The numbers that follow are not calculations or measurements: all are machine-learned estimates of what the specified method would give. Some random noise has been added.

The table lists the ML-predicted r2SCAN meta-GGA relaxed interfacial work of separation for an overlayer of Ir(111) on SrF₂(110) (fluorite type) with sulfur at 4.3 atoms per nm² at the buried interface (remark: not checked against measurements) as 0.1 J/m2.
For Ga(010) on WSi-ended W₅Si₃(110) (W5Si3 type) with sulfur at a dose of 7.0e14 cm^-2 trapped beneath the film (remark: not checked against measurements), the ML-predicted r2SCAN meta-GGA work of separation (relaxed separated slabs minus the joined interface, per unit area, with the impurity on its preferred side) is 0.7 J/m2.
For reference, the ML-predicted r2SCAN+rVV10 work of separation (relaxed, with the impurity staying on whichever surface gives the lower energy) for a film of Ag(111) on Pd₂Si(112̄1) (Fe2P type) with 2.8 atoms of chlorine per square nanometre at the interface (remark: this method has passed no lab check, and failed one on pairs that react) is about 1.15 J/m2.
The ML-predicted r2SCAN meta-GGA number for the work of separation (relaxed, with the impurity staying on whichever surface gives the lower energy) of the Tl(0001)/MoSi₂(001) (molybdenum disilicide type) interface after the addition of oxygen at 1 monolayer coverage (remark: not checked against measurements) is about 0.9 J/m2.
For a layer of Bi(0001) on a substrate of Ta-ended TaB₂(0001) (aluminium diboride type) with 1.4e15 carbon atoms per square centimetre sandwiched between them (remark: not checked against measurements), we find the ML-predicted r2SCAN meta-GGA interfacial work of separation to be 0.46 J/m2.
Applied to the Sn(100)/YF₃(010) (β-YF3 type) boundary decorated with hydrogen at an areal density of 9.9 nm^-2 (remark: not checked against measurements), ML-predicted r2SCAN meta-GGA gives the interfacial work of separation (both surfaces relaxed, impurity retained by the one that binds it more strongly) as 0.0 J/m2.
Checked the ML-predicted r2SCAN meta-GGA relaxed work of separation (cost per unit area of detaching the film, with the impurity on the more favourable face) for Cr(110) on KCl(110) (rock salt type) with titanium at a dose of 3.6e14 cm^-2 where the two meet (remark: not checked against measurements) and got 0.7 J/m2.
Q: What is the ML-predicted r2SCAN+rVV10 relaxed separation work for Mo(110) on La₂O₃(0001) (A-type sesquioxide type) with 6.5e14 oxygen atoms per square centimetre between them (remark: this method failed a lab check: a work of adhesion's change between two substrates)? A: 1.8 J/m2.
For reference, the ML-predicted r2SCAN meta-GGA relaxed work of separation (impurity left on the energetically preferred surface) for Pt-ended PtCoO₂(0001) (delafossite type) coated with Au(111), with 4.2 zirconium atoms per square nanometre at the boundary (remark: not checked against measurements) is 2.42 J/m2.
In the case of a film of Mg(0001) on B-ended ScB₂(112̄1) (aluminium diboride type) with 4.8 hydrogen atoms per square nanometre at the interface (remark: not checked against measurements), the film-substrate work of separation (including relaxation, with the impurity remaining on the surface where it is more stable) from ML-predicted r2SCAN meta-GGA is 1.9 J/m2.
Property: impurity-modified work of separation; system: an interface holding 13.9 atoms/nm² of fluorine between Cu(111) and B-ended Mo₂B(001) (CuAl2 type) (remark: not checked against measurements); ML-predicted r2SCAN meta-GGA value: 0.1 J/m2.
If ML-predicted r2SCAN meta-GGA is used for the interface between In(101) and Sr-ended SrMoO₃(001) (cubic perovskite type) containing boron at a coverage of 0.25 ML (remark: not checked against measurements), the resulting film-substrate work of separation (including relaxation, with the impurity remaining on the surface where it is more stable) is 0.6 J/m2.
For reference, the ML-predicted r2SCAN+rVV10 relaxed film-substrate work of separation for NiAl(110) on B-ended ZrB₂(0001) (aluminium diboride type) with an amount of sulfur equivalent to 1/2 ML where the two meet (remark: this method has passed no lab check, and failed one on pairs that react) is 1.00 J/m2.
